Surrogate-model predictions

- LiTaO3 [R3c], interstitial W [+2], rhombohedral: ML-estimated r2SCAN migration barrier 2.16 eV
- La2O3 [P-3m1], vacancy-mediated Te diffusion, hexagonal, on O's site, paired with a vacancy of O, charge +2: ML-r2SCAN migration energy 2.13 eV
- HfO2 [P21/c], Ti interstitial [+1], monoclinic: surrogate r2SCAN migration barrier 2.91 eV
- SiC, interstitial Ti atom [0], 4H: estimated r2SCAN kinetic barrier to long-range diffusion 2.47 eV
- ZrN [Fm-3m], Ag on the N site paired with a N vacancy, rock-salt: ML-r2SCAN migration barrier 3.7 eV
- BeO, Fe interstitial with charge +1, wurtzite: ML-estimated r2SCAN migration barrier 0.92 eV
- ZnSe, Zn-site Ta with an adjacent Zn vacancy carrying total charge -1, zinc-blende: surrogate r2SCAN hopping barrier for long-range diffusion 1.65 eV
- GaSb [F-43m], Co_int, q = +2, zinc-blende: ML-predicted r2SCAN long-range migration barrier 0.48 eV
- rutile GeO2, interstitially diffusing Sb in charge state -1: estimated r2SCAN energy barrier for diffusion (excluding formation) 0.98 eV
- ZrO2, +2 state of Ge atom at an interstitial site, monoclinic: ML-estimated r2SCAN migration barrier 2.87 eV
- ZnTe, Cr interstitial [+2], zinc-blende: ML-HSE06 energy barrier for diffusion (excluding formation) 0.78 eV
- NiSi2, Mn substituting Si and migrating via a Si vacancy, fluorite-type: surrogate r2SCAN long-range migration barrier 1.8 eV
- AlAs, Br atom at an interstitial site in charge state +3, zinc-blende: ML-estimated r2SCAN kinetic barrier to long-range diffusion 1.68 eV
- diamond, Br(C) diffusing via V(C) in charge state -1: ML-predicted HSE06 rate-limiting migration barrier 8.98 eV
- AlN [P63mc], mobile interstitial Mn, q = +1, wurtzite: ML-predicted HSE06 kinetic barrier to long-range diffusion 2.65 eV
- zinc-blende GaAs, Cu_i carrying total charge 0: ML-predicted HSE06 migration barrier 0.29 eV